Machine-learning estimates, not calculations

I4/mmm TiAl3(112) on P3121 GeO2(10-10) | ML-predicted r²SCAN+rVV10 (remark: this method failed a lab check: work of separation) | work of interfacial separation: 3.1 J/m²
cubic DyH2(111)/rhombohedral RbYS2(10-14) interface | ML-predicted r²SCAN+rVV10 (remark: this method failed a lab check: work of separation) | work of interfacial separation: 0.6 J/m²
cubic ScAs(100)/cubic SnF3(100) interface | ML-predicted r²SCAN+rVV10 (remark: this method failed a lab check: work of separation) | work of interfacial separation: 0.7 J/m²
cubic Ir(111)/orthorhombic LaRh(001) interface | ML-predicted r²SCAN+rVV10 | work of interfacial separation: 3.6 J/m²
cubic ZnS(110)/pyrochlore Lu2Sn2O7(110) interface | ML-predicted r²SCAN+rVV10 | work of interfacial separation: 0.9 J/m²
Pd(111) coating on rutile-type GeO2(101) | ML-predicted r²SCAN+rVV10 (remark: this method failed a lab check: a work of adhesion's change between two substrates) | work of separation (WoS): 1.3 J/m²
tetragonal NbPd3(001)/bcc Mo(100) interface | ML-predicted r²SCAN+rVV10 | work of interfacial separation: 4.9 J/m²
tetragonal Ta2Ni(211)/fcc Au(111) interface | ML-predicted r²SCAN+rVV10 | work of interfacial separation: 4.2 J/m²
cubic ScPd3(110)/tetragonal BaZrN2(001) interface | ML-predicted r²SCAN+rVV10 (remark: this method failed a lab check: work of separation) | work of interfacial separation: 1.6 J/m²
orthorhombic Cu3Ge(001)/cubic YPd3(111) interface | ML-predicted r²SCAN+rVV10 | work of interfacial separation: 2.8 J/m²
cubic InP(110)/orthorhombic LaScO3(100) interface | ML-predicted r²SCAN+rVV10 | work of interfacial separation: 1.3 J/m²
P63/mmc PtSb(10-10) on I-42d CuGaSe2(110) | ML-predicted r²SCAN+rVV10 (remark: this method failed a lab check: work of separation) | work of interfacial separation: 0.7 J/m²